Approximate values: calculated results with some random noise added.

When the (Sr_{Hf}–H_{i}) defect complex in monoclinic HfZrO4 (Pc, chemically ordered alloy) (remark: the host may rearrange around Sr_Hf–H_i(+1)) is treated with approximate HSE, the metastable donor ionization energy (+/0) is 4.58 eV.
What does approximate HSE give for the metastable triple acceptor level (2-/3-) below Ec of the (La_{Hf}–Sr_{Hf}) defect complex in orthorhombic HfO2 (Pca21)? about 5.1 eV.
Applied to the (C_{O}–S_{O}) defect complex in β-Ga2O3 (remark: C_O–S_O(+4) may not be converged; the host may rearrange around C_O–S_O(+4)), approximate HSE gives the metastable transition level (5+/4+) below Ec as about 3.66 eV.
The approximate HSE number for the metastable donor ionization energy (+/0) of the (In_{Ga}–O_{As}) defect complex in ZB GaAs is 0.11 eV.
Using approximate HSE, we find that the metastable double donor level (2+/+) below Ec for Hf on Y's site next to interstitial H in cubic Y2O3 (Ia-3) is about 1.0 eV.
Method: approximate HSE; property: metastable donor ionization energy (+/0); structure: the (O_{P}–H_{i}) defect complex in zincblende GaP (F-43m); value: about 1.8 eV.
Approximate HSE puts the metastable transition level (3-/4-) below Ec for the (P_{Si}–P_{Si}) defect complex in zircon (ZrSiO4) (remark: some electrons of P_Si–P_Si(-4) may be the host's own; P_Si–P_Si(-4) may not be converged) at about 0.53 eV.
The approximate HSE data give the metastable double acceptor level (-/2-) below Ec for the (Sn_{Hf}–N_{i}) defect complex in monoclinic HfO2 as 0.91 eV.
Property: metastable double donor level (2+/+) below Ec; system: the (Al_{Zn}–In_{Zn}) defect complex in sphalerite ZnSe; approximate HSE value: about 1.38 eV.
If approximate HSE is used for Al on Hf's site next to C on O's site in HfZrO4 (Pc, an ordered alloy), the resulting metastable double donor level (2+/+) below Ec is 2.29 eV.
The approximate HSE value of the metastable acceptor level (0/-) below Ec for the (F_{O}–Mg_{Hf}) defect complex in monoclinic HfZrO4 (Pc, chemically ordered alloy) is 4.26 eV.
Modelling the (P_{Si}–Zr_{Si}) defect complex in alpha-quartz SiO2 (P3221) with approximate HSE, one finds that the metastable donor ionization energy (+/0) is 1.83 eV.
Evaluating the metastable donor ionization energy (+/0) for the (Si_{Ga}–Va_{In}) defect complex in monoclinic InGaZnO4 (P2/m, chemically ordered alloy) (remark: Si_Ga–v_In(+1) can rearrange into a lower defect; the host may rearrange around Si_Ga–v_In(+1); Si_Ga–v_In(0) can rearrange into a lower defect; Si_Ga–v_In can rearrange into a lower defect) with approximate HSE gives 1.9 eV.
Turning to the (F_{O}–H_{i}) defect complex in wurtzite BeO, the approximate HSE metastable acceptor level (0/-) below Ec amounts to about 0.42 eV.
[approximate HSE] The metastable double acceptor level (-/2-) below Ec for the (Y_{Hf}–Y_{Zr}) defect complex in monoclinic HfZrO4 (Pc, chemically ordered alloy) is about 4.54 eV.
